Approximate values: calculated results with some random noise added.

Within approximate r²SCAN+rVV10 with HSE06 band edges, the n-type Schottky barrier for Ag (001) deposited on Sn-terminated CaSnO3 (010) comes to about 1.53 eV.
Result for MnAl (001)/rhombohedral BaTiO3 (11-20) (remark: this method failed a lab check: a barrier's change between two metals on one substrate), approximate r²SCAN+rVV10 with HSE06 band edges level, n-type Schottky barrier: 0.44 eV.
Property: n-type Schottky barrier; system: Ra (111)/InN (0001)A (remark: this method failed a lab check: a barrier's change between two metals on one substrate); approximate r²SCAN+rVV10 with HSE06 band edges value: about -1.16 eV.
The n-type Schottky barrier that approximate r²SCAN+rVV10 with HSE06 band edges assigns to ErMg (111)/La2SiO5 (010) (remark: this method failed a lab check: a barrier's change between two metals on one substrate; 4f levels left out) is 1.41 eV.
What does approximate r²SCAN with HSE06 band edges give for the n-type Schottky barrier of a WB2/In2AsP (001) stack (remark: this method failed its lab check)? about -0.42 eV.
The short answer is that the approximate r²SCAN with HSE06 band edges n-type Schottky barrier for a HfNi2Ga/GaAs (110) stack (remark: this method failed its lab check) is 0.27 eV.
